Machine-learning estimates, not calculations

We ran ML-r²SCAN+rVV10 on NdPt2(100) on a V8N(110) substrate and found that its interface separation energy is 4.1 J m⁻².